Surrogate-model predictions

alpha-Al2O3 (R-3c), Co_i-H_i complex by ML-predicted HSE06 (remark: shallow levels aren't counted) -> energy of the +3/+2 transition above the valence band top 2.67 eV